Surrogate-model predictions

| formula | system | method | binding energy (positive if they attract) (Fermi level at the host's own trapped hole's level) [eV] |
|---|---|---|---|
| monoclinic hafnium(IV) oxide | F(i)–Si(O) pair | ML-HSE06 hybrid DFT | 0.78 |